Approximate values from a learned model for real and hypothetical materials (not calculations):

Calculations on non-crystalline Ga-Ge-S (32 at.% Ge and 17 at.% S, balance Ga) with ML-r²SCAN+D3 (remark: a learned potential made the glass) yield a formation energy of -0.31 eV/atom.

With ML-r²SCAN+rVV10, we obtain for double-layer TiOCl (remark: this method failed a lab check) a work of separation of 0.223 J/m².

With ML-DD-r²SCANH, we obtain for cubic Dy2Ge2O7 (space group No. 227) (remark: 4f levels left out) an estimated band gap of 6.36 eV.

With ML-HSE06 + spin-orbit coupling, we obtain for In0.3125Al0.6875As/Zn0.125Mg0.875S0.3125Se0.6875 on Hg0.5Mg0.5Se(110) (remark: this method failed a lab check) a hole barrier from the first layer into the second of 1.59 eV.